{"formula": "Ga4Sb3As", "sg": "P-43m, No. 215", "case": "Te substituting for Sb (Te_Sb)", "xc": "ML-HSE06", "remark": "further charges may be stable", "charge-state transition level (+/0) referenced to the VBM [eV]": 0.5}
{"formula": "SrY2O4", "sg": "Fd-3m, No. 227", "case": "Zr substituting for Y (Zr_Y)", "xc": "ML-r2SCAN with HSE06 band edges", "remark": "further charges may be stable", "charge-state transition level (+/0) referenced to the VBM [eV]": 4.9}